1. Y₂Zr₂N₃ in C2/m, nitrogen diffusing interstitially, path: the easiest: ML-r2SCAN on a learned potential's paths migration barrier 1.23 eV
2. ZnO/Al0.3125Ga0.6875N on AlN(0001): ML-HSE06+SOC (remark: this method failed a lab check) hole barrier from the first layer into the second 0.38 eV
3. MgGa₂SnN₄ in Pmn2₁, (110) surface plane: ML-r2SCAN+rVV10 ionization energy 5.43 eV
4. Cr₃CuPd₅SeS₄ in P1̄: ML-r²SCAN predicted band gap 0.00 eV
5. CsVO₂Cl₂ in Pnma, (101) surface plane: ML-r²SCAN ionization energy 7.14 eV
6. amorphous 79.3SiO₂·11.7Al₂O₃·8.9TiO₂: an ML model of a learned potential density 2.30 g/cm³
7. Li₃Al₂Zn₆InTe₁₂ in P1̄, (010) surface plane: ML-r2SCAN+rVV10 surface energy 0.38 J/m2
8. Ca2TeO5 in P21/c, (100) surface: ML-r²SCAN surface energy 0.91 J/m2